Machine-learning estimates, not calculations

According to ML-predicted HSE06 hybrid DFT, Ag on Si's site next to As on O's site in Si2N2O (space group Cmc21) (remark: shallow levels aren't counted) has an E(3+/2+) - E_VBM of 0.79 eV.
At the ML-predicted HSE06 hybrid DFT level, the Hf_In–Ni_i center in bixbyite indium(III) oxide (remark: shallow levels aren't counted) shows an E(3+/2+) - E_VBM of 1.69 eV.
According to ML-estimated HSE06 hybrid DFT, the Re_Zr–H_i center in m-zirconium dioxide (remark: shallow levels aren't counted) has an E(0/-) - E_VBM of 4.04 eV.
At the ML-HSE06 hybrid DFT level, Zn on Sn's site next to Zr on Sn's site in rutile SnO2 (space group P42/mnm) (remark: shallow levels aren't counted) shows an E(-/2-) - E_VBM of 1.45 eV.
According to estimated HSE06 hybrid DFT, the Al_Hf–Be_Hf center in HZO (HfZrO4) (space group Pc) (ordered alloy) (remark: shallow levels aren't counted) has an E(-/3-) - E_VBM of 1.81 eV.
At the estimated HSE06 hybrid DFT level, the Ag_Si–Cr_i center in diamond cubic silicon (remark: shallow levels aren't counted) shows an E(+/0) - E_VBM of 0.41 eV.
At the surrogate HSE06 hybrid DFT level, the B_Al–P_O center in alpha-aluminum oxide (remark: shallow levels aren't counted) shows an E(-/3-) - E_VBM of 7.78 eV.
At the estimated HSE06 hybrid DFT level, the Li_Ge–Be_i center in rutile germania (space group P42/mnm) (remark: shallow levels aren't counted) shows an E(0/-) - E_VBM of 1.13 eV.
At the ML-HSE06 hybrid DFT level, the F_Si–Sc_Si center in 4H-silicon carbide (remark: shallow levels aren't counted) shows an E(0/-) - E_VBM of 2.16 eV.
According to estimated HSE06 hybrid DFT, the Ga_Mo–Zn_Mo center in 2H-molybdenum disulphide (remark: shallow levels aren't counted) has an E(2-/3-) - E_VBM of 0.91 eV.
At the estimated HSE06 hybrid DFT level, the Mg_Si–C_i center in quartz (silicon dioxide) (space group P3221) (remark: shallow levels aren't counted) shows an E(+/0) - E_VBM of 3.01 eV.
At the ML-predicted HSE06 hybrid DFT level, Be on B's site next to Ti on B's site in BN (space group F-43m) (remark: shallow levels aren't counted) shows an E(0/-) - E_VBM of 4.58 eV.
According to ML-predicted HSE06 hybrid DFT, the Ag_Ga–Zn_Ga center in β-gallium(III) oxide (remark: shallow levels aren't counted) has an E(0/-) - E_VBM of 1.24 eV.
At the ML-estimated HSE06 hybrid DFT level, F on O's site next to K on In's site in InGaZnO4 (space group P2/m) (an ordered alloy) (remark: shallow levels aren't counted) shows an E(+/0) - E_VBM of 0.58 eV.
According to ML-estimated HSE06 hybrid DFT, the Va_O–F_i center in ceria (cerium dioxide) (remark: shallow levels aren't counted) has an E(2+/+) - E_VBM of 0.57 eV.
At the estimated HSE06 hybrid DFT level, B on Ga's site next to Na on Ga's site in wurtzite GaN (space group P63mc) (remark: shallow levels aren't counted) shows an E(+/0) - E_VBM of 0.26 eV.
At the ML-HSE06 hybrid DFT level, S on P's site next to interstitial N in zinc-blende InP (space group F-43m) (remark: shallow levels aren't counted) shows an E(2+/+) - E_VBM of 0.08 eV.
According to surrogate HSE06 hybrid DFT, the Cu_Cd–Va_Cd center in zinc-blende cadmium telluride (space group F-43m) (remark: shallow levels aren't counted) has an E(2-/3-) - E_VBM of 0.98 eV.
According to ML-HSE06 hybrid DFT, the Sc_Y–Fe_i center in cubic yttria (remark: shallow levels aren't counted) has an E(2+/+) - E_VBM of 2.25 eV.
At the estimated HSE06 hybrid DFT level, the As_Ge–Te_Ge center in diamond-cubic germanium (remark: shallow levels aren't counted) shows an E(3+/2+) - E_VBM of 0.14 eV.
According to ML-HSE06 hybrid DFT, the Na_La–Va_La center in hexagonal lanthana (space group P-3m1) (remark: shallow levels aren't counted) has an E(3-/5-) - E_VBM of 1.98 eV.
According to surrogate HSE06 hybrid DFT, the S_O–Na_i center in baddeleyite-type hafnia (remark: shallow levels aren't counted) has an E(3+/+) - E_VBM of 1.84 eV.
According to estimated HSE06 hybrid DFT, the Cl_i–N_i center in wurtzite aluminum nitride (remark: shallow levels aren't counted) has an E(2+/+) - E_VBM of 1.4 eV.
At the estimated HSE06 hybrid DFT level, Be on W's site next to P on Se's site in 2H-WSe2 (space group P63/mmc) (remark: shallow levels aren't counted) shows an E(-/2-) - E_VBM of 0.98 eV.
At the surrogate HSE06 hybrid DFT level, the Hf_Si–Va_N center in beta-silicon nitride (space group P63/m) (remark: shallow levels aren't counted) shows an E(2-/3-) - E_VBM of 5.2 eV.
According to ML-HSE06 hybrid DFT, the La_Zr–Mo_Si center in zircon (ZrSiO4) (remark: shallow levels aren't counted) has an E(+/0) - E_VBM of 3.31 eV.
According to ML-HSE06 hybrid DFT, the Cl_O–Co_i center in wurtzite beryllia (remark: shallow levels aren't counted) has an E(4+/3+) - E_VBM of 0.39 eV.
At the estimated HSE06 hybrid DFT level, the Sr_La–W_Al center in rhombohedral LAO (remark: shallow levels aren't counted) shows an E(+/0) - E_VBM of 3.6 eV.
At the ML-predicted HSE06 hybrid DFT level, Ca on Zn's site next to Li on Zn's site in zinc-blende ZnSe (space group F-43m) (remark: shallow levels aren't counted) shows an E(0/-) - E_VBM of 0.08 eV.
According to ML-HSE06 hybrid DFT, Sn on Sr's site next to Sn on Sr's site in tetragonal SrTiO3 (space group I4/mcm) (remark: shallow levels aren't counted) has an E(4+/2+) - E_VBM of 2.57 eV.
At the ML-HSE06 hybrid DFT level, Ca on Zn's site next to Na on Zn's site in zinc-blende ZnS (space group F-43m) (remark: shallow levels aren't counted) shows an E(0/-) - E_VBM of 0.17 eV.
According to surrogate HSE06 hybrid DFT, the N_As–Na_B center in cubic boron arsenide (space group F-43m) (remark: shallow levels aren't counted) has an E(-/2-) - E_VBM of 1.11 eV.